Surrogate-model predictions

Compound	Functional	Interface separation energy [J/m²]
LaFeO3(100) (Pnma)/CaTiO3(001) (Pnma) interface	estimated r2SCAN+rVV10	2.79